Estimated by a model fitted to DFT

Formula	Method	Remark	Interfacial work of separation [J m⁻²]
β-W (110)/hexagonal MnBi (10-10)	surrogate r2SCAN+rVV10	-	2.96
hexagonal SrAg5 (0001)/perovskite Ti3AlN (111)	surrogate r2SCAN+rVV10	-	2.61
body-centered tetragonal In (101)/SiO2 (101) [I-42d]	surrogate r2SCAN+rVV10	this method failed a lab check: work of separation	1.57
hexagonal Ru (10-10)/tetragonal RuIn3 (001)	surrogate r2SCAN+rVV10	this method failed a lab check: work of separation	3.17
hexagonal Ru (10-10)/tetragonal Nb4O5 (101)	surrogate r2SCAN+rVV10	-	2.92
tetragonal Ta4N5 (100)/tetragonal PrOCl (001)	surrogate r2SCAN+rVV10	this method failed a lab check: work of separation	0.67
cubic AcH2 (110)/tetragonal BiOI (001)	surrogate r2SCAN+rVV10	this method failed a lab check: work of separation	0.77
fcc Au (100)/C15 YRh2 (100)	surrogate r2SCAN+rVV10	-	3.6
hexagonal VB2 (10-11)/cubic AuZn (110)	surrogate r2SCAN+rVV10	-	2.2
Im-3m Li(100) on Pnnm FeP2(101)	surrogate r2SCAN+rVV10	this method failed a lab check: work of separation	2.34
B20 PdGa (111)/cubic LaPb3 (100)	surrogate r2SCAN+rVV10	-	2.26
cubic ZrMo2 (110)/perovskite NdGaO3 (001)	surrogate r2SCAN+rVV10	this method failed a lab check: work of separation	2.84
cubic ThN (111)/GaSe (0001) [P63/mmc]	surrogate r2SCAN+rVV10	this method failed a lab check: work of separation	1.96
NiAl(110) on MgAl2O4(001) (spinel structure)	surrogate r2SCAN+rVV10	this method failed a lab check: a work of adhesion's change between two substrates	0.62
bcc V (110)/hexagonal MoSe2 (0001)	surrogate r2SCAN+rVV10	this method failed a lab check: work of separation	1.79
orthorhombic RuB2 (001)/B27-TiB (210)	surrogate r2SCAN+rVV10	-	4.36